Q: What does ML-DFT (r2SCAN) give for Li3In2GaGe3O12 [P1]?
A: The hole effective mass is 5.9 m_e.

Q: What does ML-r2SCAN+U+rVV10 give for K4MnOs4(NO3)8·8H2O [P-1]?
A: The hole effective mass is 23.2 m_e.

Task: estimate the ML-DFT (r2SCAN) result for Na2Cr2Pt2Br3N3O14 [P-1].
Answer: hole effective mass 8.9 m_e

Task: estimate the ML-r2SCAN+rVV10 result for Cs2TaNiSe4 [C2/c].
Answer: hole effective mass 11.2 m_e

Q: What does ML-DFT (r2SCAN) give for BaSr2CuF8 [P-1]?
A: The hole effective mass is 29.6 m_e.

Task: estimate the ML-DFT (r2SCAN) result for K4UO2(CO3)3 [Cc].
Answer: hole effective mass 24.9 m_e

Q: What does ML-DFT (r2SCAN) give for La3InGa2O8 [C2/m]?
A: The hole effective mass is 1.78 m_e.

Q: What does ML-r2SCAN+rVV10 give for Bi5O7F [P-1]?
A: The hole effective mass is 3.4 m_e.